{"formula": "monoclinic Lu2EuPo4", "sg": "No. 10", "xc": "ML-r2SCAN+rVV10", "rigidity modulus [GPa]": 21.6}
{"formula": "rhombohedral Ta2Y2N3", "sg": "No. 166", "xc": "ML-r2SCAN", "r2SCAN plasma frequency [eV]": 3.75}
{"formula": "monolayer tungsten disulfide channel with a Ga2Mg2O5 dielectric", "xc": "ML-r2SCAN with hybrid band edges", "remark": "a learned potential made the glass; this method failed a lab check", "conduction band offset (CBO, barrier for electrons) [eV]": 1.26}
{"formula": "Cs2ThF6", "sg": "Immm", "case": "F vacancy", "xc": "ML-DD-RSH-CAM", "remark": "further charges may be stable", "(1+/0) charge transition level above the VBM [eV]": 8.74}
{"formula": "NaCeY3AgP3Se15", "sg": "P1", "xc": "ML-HSE06", "predicted bandgap [eV]": 1.05}
{"formula": "orthorhombic Ta8Mn3S16", "sg": "No. 53", "xc": "ML-r2SCAN+rVV10", "formation enthalpy [eV per atom]": -1.24}
{"formula": "orthorhombic Ag2LiSbSeS3", "sg": "No. 31", "xc": "ML-r2SCAN", "electronic part of the relative permittivity at the r²SCAN level": 6.54}
{"formula": "monoclinic CoThGe", "sg": "No. 12", "xc": "ML-r2SCAN, quasi-harmonic to first order", "average linear CTE at room temperature (r2SCAN) [ppm/K]": 10.0}
{"formula": "cubic cadmium selenide (110) on a Cu3AsS4(010) substrate", "xc": "ML-r2SCAN+rVV10", "remark": "this method failed a lab check", "W_sep [J m⁻²]": 0.42}
{"formula": "(11-20) rhombohedral Ni4Co2Y9La3 surface", "sg": "No. 160", "xc": "ML-r2SCAN", "work function φ [eV]": 2.90}
{"formula": "crystalline HfAl/zirconia", "xc": "ML-r2SCAN", "remark": "a learned potential made the glass", "unrelaxed W_sep [J m⁻²]": 3.72}
{"formula": "tetragonal HfPo4", "sg": "No. 129", "xc": "ML-r2SCAN", "resistivity ρ at 300 K [uOhm cm]": 65}